Within ML-r2SCAN, Cu<sub>2</sub>Ge (space group P6<sub>3</sub>/mmc, no. 194) is found to have a plasma frequency of 7.11 eV.